## junction between Ga0.8125In0.1875P and GaSb0.1875P0.8125 grown on GaAs(001)
ML-HSE06+SOC results
remark: this method failed a lab check
hole barrier from the first layer into the second: -0.35 eV

## P4Pb3O13 [C2/c]
ML-DFT (r2SCAN) results
remark: without LO-TO splitting
highest zone-center phonon: 1208 cm⁻¹

## amorphous SiO2/HfO2 with an oxide layer of 75% Ti and 25% Po
ML-DFT (r2SCAN) results
remark: a learned potential made the glass; this method failed a lab check; the HfO2 is largely crystalline
threshold shift: -0.568 V

## junction between β-Ga0.75Al1.25O3 and β-Ga1.25Al0.75O3 grown on β-Al0.5Ga1.5O3(001)
an ML model of a dielectric-dependent hybrid+SOC results
remark: this method failed a lab check
electron barrier from the first layer into the second: -0.49 eV